About these data: all values are estimated by a machine-learned model of the named method and are neither calculated nor measured. Some random noise has been added.

Estimated r2SCAN puts the interfacial segregation energy for the Sb/Si(111) heterointerface hosting a substitutional S atom (remark: an idealized interface) at -1.2 eV.
Estimated r2SCAN | an interface between Ag and Ge(111) containing Al on the Ge sublattice (remark: an idealized interface) | minimum segregation energy (interface minus semiconductor interior, at the most favourable site) | -0.4 eV
We consider Ni(001) bonded to tetragonal zirconia-type HfO2(101) with 0.80 ML of C in between (remark: not checked against measurements), for which the estimated r2SCAN work of separation after relaxation is 0.2 J/m2.
For reference, the estimated r2SCAN+rVV10 work of separation after relaxation for W(110) bonded to Ga2O3(100) (β-gallia structure) with Mn at a coverage of 1/2 ML in between (remark: this method failed a lab check: a work of adhesion's change between two substrates) is about 2.3 J/m².
